Calculated results with some random noise added

{"compound": "LiTaO3", "space_group": "R3c", "system": "S migration by the interstitial mechanism, rhombohedral, charge +2", "method": "approximate HSE06", "migration barrier (in all three dimensions) [eV]": 1.16}
{"compound": "polar orthorhombic HfO2", "space_group": "Pca21", "system": "pair made of Sc replacing Hf and Sr replacing Hf", "method": "approximate HSE06", "binding energy (positive if they attract) (between neutral defects) [eV]": 0.3}
{"compound": "rutile SnO2", "space_group": "P42/mnm", "system": "N on O's site next to Zn on Sn's site", "method": "approximate HSE06", "transition level below conduction band (+3/+2) [eV]": 0.92}
{"compound": "4H-SiC", "space_group": "P63mc", "system": "pair made of antisite C on the Si sublattice and a Si monovacancy", "method": "approximate HSE06", "remark": "C_Si–v_Si can rearrange into a lower defect; v_Si can rearrange into a lower defect", "binding energy (positive if they attract) (between neutral defects) [eV]": 0.42}
{"compound": "rocksalt MgO", "system": "pair made of N replacing O and N replacing O", "method": "approximate HSE06", "transition level above valence band (+3/+2) [eV]": 1.12}
{"compound": "ZrHfO4", "space_group": "Pc", "system": "pair made of N replacing O and Ti replacing Hf, ordered arrangement of the alloy atoms", "method": "approximate HSE06", "transition level above valence band (-2/-3) [eV]": 5.58}
{"compound": "θ-Al2O3", "space_group": "C2/m", "system": "Ga on Al's site next to N on O's site", "method": "approximate HSE06", "binding energy (positive if they attract) (Ga_Al(0) + N_O(+3) → Ga_Al–N_O(+3)) [eV]": -0.64}
{"compound": "diamond cubic Si", "space_group": "Fd-3m", "system": "pair made of substitutional Bi and interstitial Si", "method": "approximate HSE06", "binding energy (positive if they attract) (Bi_Si(+1) + Si_i(0) → Bi_Si–Si_i(+1)) [eV]": 0.39}
{"compound": "monoclinic ZrO2", "space_group": "P21/c", "system": "pair made of Al replacing Zr and C replacing O", "method": "approximate HSE06", "binding energy (positive if they attract) (Al_Zr(-1) + C_O(-2) → Al_Zr–C_O(-3)) [eV]": -0.48}
{"compound": "2H-MoS2", "space_group": "P63/mmc", "system": "Nb on Mo's site next to interstitial H", "method": "approximate HSE06", "binding energy (positive if they attract) (between neutral defects) [eV]": 1.11}
{"compound": "beta-Si3N4", "system": "pair made of Mg replacing Si and interstitial O", "method": "approximate HSE06", "remark": "Mg_Si–O_i(+1) can rearrange into a lower defect; Mg_Si–O_i can rearrange into a lower defect", "binding energy (positive if they attract) (Mg_Si(0) + O_i(+1) → Mg_Si–O_i(+1)) [eV]": 1.54}
{"compound": "InGaZnO4", "space_group": "P2/m", "system": "N on O's site next to Zn on Ga's site, an ordered alloy", "method": "approximate HSE06", "binding energy (positive if they attract) (N_O(-1) + Zn_Ga(-1) → N_O–Zn_Ga(-2)) [eV]": -0.75}
{"compound": "sinoite (Si2N2O)", "system": "pair made of C replacing N and antisite N on the O sublattice", "method": "approximate HSE06", "binding energy (positive if they attract) (C_N(+1) + N_O(+1) → C_N–N_O(+2)) [eV]": 0.91}
{"compound": "wurtzite GaN", "system": "pair made of C replacing N and In replacing Ga", "method": "approximate HSE06", "transition level above valence band (+3/0) [eV]": 0.6}
{"compound": "wurtzite AlN", "space_group": "P63mc", "system": "pair made of Be replacing Al and Be replacing Al", "method": "approximate HSE06", "remark": "the host may rearrange around Be_Al–Be_Al(+1)", "binding energy (positive if they attract) (Be_Al(0) + Be_Al(0) + h⁺ → Be_Al–Be_Al(+1)) [eV]": 1.21}
{"compound": "GaP", "space_group": "F-43m", "system": "Ag migration by the interstitial mechanism, zinc-blende, charge +1", "method": "approximate r2SCAN", "migration barrier (in all three dimensions) [eV]": 0.46}
{"compound": "TiN", "space_group": "Fm-3m", "system": "diffusion of the Zr_Ti-V_Ti complex, rock-salt", "method": "approximate r2SCAN", "migration barrier (in all three dimensions) [eV]": 3.96}
{"compound": "cubic Y2O3", "space_group": "Ia-3", "system": "pair made of Al replacing Y and an O monovacancy", "method": "approximate HSE06", "transition level above valence band (+1/0) [eV]": 4.43}
{"compound": "GaSb-I", "system": "pair made of antisite Ga on the Sb sublattice and Si replacing Sb", "method": "approximate HSE06", "transition level above valence band (-1/-2) [eV]": -0.15}
{"compound": "hexagonal La2O3", "system": "pair made of Hf replacing La and interstitial H", "method": "approximate HSE06", "binding energy (positive if they attract) (Fermi level at mid-gap) [eV]": 0.4}
{"compound": "α-quartz SiO2", "space_group": "P3221", "system": "Ga on Si's site next to Ga on Si's site", "method": "approximate HSE06", "remark": "the host may rearrange around Ga_Si–Ga_Si(+1)", "binding energy (positive if they attract) (Ga_Si(0) + Ga_Si(+1) → Ga_Si–Ga_Si(+1)) [eV]": 0.96}
{"compound": "wurtzite ZnO", "system": "pair made of Ag replacing Zn and Si replacing Zn", "method": "approximate HSE06", "binding energy (positive if they attract) (between neutral defects) [eV]": 2.33}
{"compound": "GaAs", "space_group": "F-43m", "system": "interstitial Ni diffusion, zinc-blende, neutral", "method": "approximate r2SCAN", "migration barrier (in all three dimensions) [eV]": 0.02}
{"compound": "diamond-cubic Ge", "space_group": "Fd-3m", "system": "pair made of substitutional N and a vacancy", "method": "approximate HSE06", "binding energy (positive if they attract) (Fermi level at mid-gap) [eV]": 1.94}